Estimated by a model fitted to DFT

We ran ML-estimated HSE06 on the manganese–bismuth complex (Mn_i–Bi_Si) in diamond cubic elemental silicon in #227 and found that its Eb (Bi_Si⁰ + Mn_i⁰ → (Bi_Si-Mn_i)⁰, energy cost of separating the pair) is 0.44 eV.
We ran estimated HSE06 on Cl on O's site next to interstitial Fe in alpha-Al2O3 in R-3c (remark: shallow levels aren't counted) and found that its (+3/+2) triple donor level below the conduction band is 5.36 eV.
When the niobium–niobium complex (NbHf–NbHf) in monoclinic hafnium dioxide is calculated with ML-HSE06, the Eb (Nb_Hf⁰ + Nb_Hf⁺¹ → (Nb_Hf-Nb_Hf)⁺¹, energy cost of separating the pair) is 0.11 eV.
We ran ML-estimated HSE06 on the vacancy–barium complex (VHf–BaHf) in hafnium zirconate in #7 (alloy in an ordered configuration) and found that its Eb (Ba_Hf⁻² + V_Hf⁻² → (Ba_Hf-V_Hf)⁻⁴, energy cost of separating the pair) is 1.09 eV.